Machine-learning estimates, not calculations

tetragonal TiAl(001)/fcc Ni(100)
functional: ML-r²SCAN+rVV10
W_sep: 5.8 J/m^2

P41212 Ti5Si4(100) on P63/mmc Tl(10-11)
functional: ML-r²SCAN+rVV10
W_sep: 1.8 J/m^2

orthorhombic PtGe(101)/L10 NbIr(110)
functional: ML-r²SCAN+rVV10
W_sep: 4 J/m^2

hexagonal VP(101̄0)/cubic Pd₃Sn(110)
functional: ML-r²SCAN+rVV10
W_sep: 2.9 J/m^2

tetragonal Zr₂Ni(110)/hexagonal Sc₅Ge₃(0001)
functional: ML-r²SCAN+rVV10
W_sep: 2.7 J/m^2

monoclinic NbSe₃(001)/hexagonal V₂AlC(0001)
functional: ML-r²SCAN+rVV10
W_sep: 3.4 J/m^2

CrB-type NiB(010)/tetragonal Sn(110)
functional: ML-r²SCAN+rVV10
W_sep: 1.8 J/m^2

tetragonal Zr₂Si(001)/α-MoGe₂(001)
functional: ML-r²SCAN+rVV10
W_sep: 4 J/m^2

hexagonal SrAg₅(0001)/tetragonal MoSi₂(101)
functional: ML-r²SCAN+rVV10
W_sep: 2.3 J/m^2

C15 ZrW₂(110)/hexagonal Ti(101̄1)
functional: ML-r²SCAN+rVV10
W_sep: 5 J/m^2

monoclinic Pd₅B₂(100)/bcc Ta(100)
functional: ML-r²SCAN+rVV10
W_sep: 4.7 J/m^2

R-3m LiCoO2(10-14) on Fm-3m LiF(100)
functional: ML-r²SCAN+rVV10
W_sep: 1.5 J/m^2